Sr3PH3 (I4132), (310)-oriented surface, from the bulk band edges; ML-r2SCAN+rVV10; VBM depth below vacuum: 3.4 eV
MnZr2S5 (Imma), (010)-oriented surface, from the bulk band edges; ML-HSE06; VBM depth below vacuum: 6.3 eV
LiInSi2O6 clinopyroxene, (11-1)-oriented surface, from the bulk band edges; ML-HSE06; VBM depth below vacuum: 8.7 eV
Al3CdSn3GeAs9 (I-42m), (101) surface, from the bulk band edges; ML-HSE06; VBM depth below vacuum: 5.1 eV
K3Si2O8Cl (I4122), (411) surface, from the bulk band edges; ML-HSE06; VBM depth below vacuum: 6.7 eV
Na2CdSiCO6 (I-42m), (001) surface, from the bulk band edges; ML-HSE06; VBM depth below vacuum: 5.8 eV
Na2IrF6 (P-3m1), (10-10)-oriented surface, from the bulk band edges; ML-HSE06; VBM depth below vacuum: 6.9 eV
GeTe5As (P21/c), (100)-oriented surface, from the bulk band edges; ML-HSE06; VBM depth below vacuum: 5.1 eV
Al6Se5 (R-3c), (11-20)-oriented surface, from the bulk band edges; ML-r2SCAN; VBM depth below vacuum: 5.1 eV
C5H5CuIN3O2 (P21/c), (11-1) surface, from the bulk band edges; ML-r2SCAN+rVV10; VBM depth below vacuum: 4.7 eV
Os2GeSi2 (Pbcn), (010) surface, from the bulk band edges; ML-HSE06; VBM depth below vacuum: 5.0 eV
double perovskite Ca2ZnWO6, (10-2)-oriented surface, from the bulk band edges; ML-HSE06; VBM depth below vacuum: 6.4 eV
Mg3BeTe4 (I-42m), (101) surface, from the bulk band edges; ML-HSE06; VBM depth below vacuum: 6.3 eV
CsCl-type SrS, (310)-oriented surface, from the bulk band edges; ML-HSE06; VBM depth below vacuum: 4.5 eV
NaPuF5 (P-1), (010)-oriented surface, from the bulk band edges; ML-HSE06; VBM depth below vacuum: 8.5 eV
Ba3(BO3)As (P63/mmc), (0001)-oriented surface, from the bulk band edges; ML-HSE06; VBM depth below vacuum: 4.9 eV
RbGeTaO5 (C2/c), (010) surface, from the bulk band edges; ML-HSE06; VBM depth below vacuum: 7.3 eV
Sr3AlO4F (Pnma), (001) surface, from the bulk band edges; ML-HSE06; VBM depth below vacuum: 5.0 eV
Ga2PtSe4 (Cccm), (001) surface, from the bulk band edges; ML-HSE06; VBM depth below vacuum: 5.9 eV
Cu2MgO3 (Pmmn), (110)-oriented surface, from the bulk band edges; ML-HSE06; VBM depth below vacuum: 6.1 eV
NaSbS2 (C2/c), (110)-oriented surface, from the bulk band edges; ML-r2SCAN; VBM depth below vacuum: 4.1 eV
BaGeO2 (Cmcm), (010)-oriented surface, from the bulk band edges; ML-r2SCAN+rVV10; VBM depth below vacuum: 3.0 eV
SrBi2ZnO5 (I4/mcm), (102)-oriented surface, from the bulk band edges; ML-HSE06; VBM depth below vacuum: 5.3 eV
AgZn2GaO4 (I-42m), (001)-oriented surface, from the bulk band edges; ML-r2SCAN; VBM depth below vacuum: 5.4 eV